Output of a DFT surrogate for materials that may not exist (not simulated directly):

ML-r²SCAN with HSE06 band edges run on monoclinic ordered ZnGeAs1.5P0.5 [C2, #5], Al_Ge center (remark: further charges may be stable) finished: charge-state transition level (0/−1) referenced to the VBM = 0.01 eV
ML-r²SCAN+rVV10 with HSE06 band edges run on rhombohedral ordered In0.5Al0.5As [R3m, #160], C_As center (remark: further charges may be stable) finished: charge-state transition level (0/−1) referenced to the VBM = 0.04 eV
ML-hybrid DFT (HSE06) run on monoclinic Be2B2O5 [P21, #4], K_Be center (remark: further charges may be stable) finished: charge-state transition level (0/−1) referenced to the VBM = 1.91 eV
ML-r²SCAN with HSE06 band edges run on SmOF [No. 166], Al on the Sm site (remark: further charges may be stable; 4f levels left out) finished: charge-state transition level (0/−1) referenced to the VBM = 5.43 eV
ML-DD-RSH-CAM run on Zn3O(SO4)2 [P21/m], Cu on Zn's site (remark: further charges may be stable) finished: charge-state transition level (0/−1) referenced to the VBM = 5.72 eV
ML-r²SCAN with HSE06 band edges run on kotoite-type Mg3B2O6, Li_Mg center (remark: further charges may be stable) finished: charge-state transition level (0/−1) referenced to the VBM = 1.88 eV
ML-hybrid DFT (HSE06) run on triclinic nickel platinum phosphide (NiPtP4) [P-1, #2], Pt_Ni center (remark: further charges may be stable) finished: charge-state transition level (0/−1) referenced to the VBM = 0.73 eV
ML-r²SCAN with HSE06 band edges run on cubic ordered Ga0.875Al0.125As [F-43m, #216], Sn_As center (remark: further charges may be stable) finished: charge-state transition level (0/−1) referenced to the VBM = 0.25 eV